Estimates for ideal, clean interfaces

Pnma Ir2Si(001) on P4/mmm TaRu(101) by ML-r2SCAN+rVV10 → work of separation 4.8 J m-2
Mg(0001) on BaF2(110) (fluorite structure) by ML-r2SCAN+rVV10 (remark: this method failed a lab check: a work of adhesion's change between two substrates) → work of separation 0.3 J m-2
Ir3Si4(100) on top of Ge2ON2(110) by ML-r2SCAN+rVV10 (remark: this method failed a lab check: work of separation) → work of separation 2.4 J m-2
P63/mmc Cd(0001) on I-42m Cu2CdGeSe4(103) by ML-r2SCAN+rVV10 (remark: this method failed a lab check: work of separation) → work of separation 0.7 J m-2
FePt(100) on top of LaOS(201) by ML-r2SCAN+rVV10 (remark: this method failed a lab check: work of separation) → work of separation 1.7 J m-2
R-3m Ba2NF(01-12) on R-3m Bi2Se3(0001) by ML-r2SCAN+rVV10 → work of separation 0.6 J m-2
VIr3(110) on top of ZrW2(110) by ML-r2SCAN+rVV10 → work of separation 6.9 J m-2
Pd3Te2(110) on top of BaS3(100) by ML-r2SCAN+rVV10 (remark: this method failed a lab check: work of separation) → work of separation 0.9 J m-2
Ti5Si3(10-10) on top of GdAlO3(001) by ML-r2SCAN+rVV10 (remark: this method failed a lab check: work of separation) → work of separation 2.6 J m-2
Sb(0001) on PbF2(110) (fluorite structure) by ML-r2SCAN+rVV10 (remark: this method failed a lab check: a work of adhesion's change between two substrates) → work of separation 0.2 J m-2
I41/amd Sn(101) on I4/mmm SrGa4(101) by ML-r2SCAN+rVV10 → work of separation 1.2 J m-2
R-3m B6O(10-11) on R-3m TlSbTe2(0001) by ML-r2SCAN+rVV10 → work of separation 1 J m-2